All results below come from a machine-learned surrogate that estimates what the named method would give; none is a calculation or measurement. Some random noise has been added.

If you need the relaxed separation energy per unit area for a film of In(101) on RuSi(110) (caesium chloride structure) with C at 13.9 atoms per nm² at the interface (remark: not checked against measurements), surrogate r2SCAN gives 0.45 J/m2.
If you need the relaxed work of adhesion for Au(001) deposited over Ti at an areal density of 9.4 nm^-2 on rutile-type IrO2(100) (remark: not checked against measurements), surrogate r2SCAN gives about 0.90 J/m2.
The surrogate HSE06 value of the association energy (energy released on pairing, with all species neutral) for the nearest-neighbour pair of Be occupying one Zn site and an interstitial Al atom in wurtzite ZnO is 0.8 eV.
Turning to Au(001) on W2B(101) (CuAl2 structure) with 2.5e14 atoms/cm² of F trapped beneath the film (remark: this method has passed no lab check, and failed one on pairs that react), the surrogate r2SCAN+rVV10 film-substrate work of separation (including relaxation, with the impurity remaining on the surface where it is more stable) amounts to 2.46 J/m2.
The short answer is that the surrogate r2SCAN minimum segregation energy (interface minus semiconductor interior, at the most favourable site) for Mo on Ge(110) with one Fe atom in an interstitial position at the interface (remark: an idealized interface) is -3.7 eV.
The surrogate r2SCAN+rVV10 data give the interfacial work of separation for an overlayer of Ce(111) on C54-type TiSi2(111) with 8.2 N atoms per square nanometre at the buried interface (remark: this method has passed no lab check, and failed one on pairs that react) as 1.6 J/m2.
In surrogate HSE06, the pair binding energy (energy of the isolated neutral defects minus that of the neutral pair) associated with a defect pair in In2O3 with an extra Hf atom between lattice sites next to an extra S atom between lattice sites is 2.80 eV.
[surrogate HSE06] The pairing energy (isolated neutral defects minus neutral pair, positive if bound) for bulk 2H-WSe2 containing the Mg-on-W substitution and Pt at an interstitial site as nearest neighbours is 2.1 eV.
This section concerns one Cu atom in an interstitial position at the interface that Si(001) forms with PtIn2 (remark: an idealized interface), whose solute segregation energy (energy with the dopant at its preferred interface site less that with it in the semiconductor) in surrogate r2SCAN is -1.43 eV.
Turning to S substituting for O adjacent to As occupying one O site in bixbyite In2O3, the surrogate HSE06 neutral complex binding energy amounts to 0.4 eV.
